# Properties predicted by machine learning for known or invented materials (not first-principles results)

With ML-r2SCAN with HSE06's shift, we obtain for a-Se-In (45 at.% In, balance Se) (remark: a learned potential made the glass; this method failed a lab check) a predicted optical band gap (Tauc) of 1.06 eV.

With ML-r2SCAN+rVV10, we obtain for the (010) surface of LaZn2AlSi (Imm2) a surface formation energy of 1.30 J/m^2.

Calculations on PbPt on amorphous ZrO2 with ML-r²SCAN (remark: a learned potential made the glass) yield an unrelaxed work of separation of 0.29 J/m^2.

With ML-r²SCAN, we obtain for V6Ru5Ir (Cm) a predicted band-gap energy of 0.00 eV.